ML estimates for possibly hypothetical materials (not first-principles results):

When Ca3Cu7Ag7Bi2 (Amm2, orthorhombic) is calculated with ML-r2SCAN meta-GGA, the interband contribution to ε2 at 2 eV is 14.1.

When YFeRuPd2 (I-4m2) is calculated with ML-r2SCAN meta-GGA, the interband contribution to ε2 at 2 eV is 26.0.

We ran ML-r2SCAN meta-GGA on Ni2InSn2 (Pmmn, orthorhombic) and found that its interband contribution to ε2 at 2 eV is 22.5.

When Zr2N4Ga3Zn (P-4m2) is calculated with ML-r2SCAN meta-GGA, the interband contribution to ε2 at 2 eV is 8.7.